{"compound": "amorphous Te₇₂Sb₂₀Ge₈", "method": "ML-r2SCAN+rVV10", "remark": "a learned potential made the glass", "modulus of elasticity [GPa]": 21.0}
{"compound": "amorphous Al₀.₈Si₀.₂O₁.₆ deposited on WS₂ monolayer", "method": "ML-r2SCAN with hybrid band edges", "remark": "a learned potential made the glass; this method failed a lab check", "electron injection barrier [eV]": 1.89}
{"compound": "mercury rhenium oxide Hg₂ReO₄", "space_group": "Pbca", "system": "(011) slab", "method": "ML-DFT-r2SCAN", "surface energy γ [J m⁻²]": 0.23}
{"compound": "cubic ZrC(100)/orthorhombic CaTiO₃(100) Schottky contact", "method": "ML-r2SCAN+rVV10 with HSE06 band edges", "remark": "this method failed a lab check", "electron injection barrier [eV]": 0.34}
{"compound": "interface of KTaO₃ with K₀.₅Ag₀.₅NbO₃, pseudomorphic on PbSn₀.₅Ti₀.₅O₃(001)", "method": "an ML model of a dielectric-dependent hybrid + spin-orbit coupling", "remark": "this method failed a lab check", "VBM of KTaO₃ relative to K₀.₅Ag₀.₅NbO₃ [eV]": -0.45}
{"compound": "BeGeP2", "space_group": "I-42d", "method": "ML-HSEsol", "remark": "without LO-TO splitting", "highest phonon wavenumber at q = 0 (without LO–TO splitting) [cm⁻¹]": 609}
{"compound": "potassium strontium plutonium oxide K₂SrPuO₄", "space_group": "P2/m", "system": "(101̄) slab, from the bulk band edges", "method": "ML-DFT-HSE06", "valence band maximum below the vacuum level [eV]": 3.80}
{"compound": "RbSbMnS3", "space_group": "Cmcm", "method": "ML-r2SCAN+rVV10", "conduction-band effective mass [m0]": 1.01}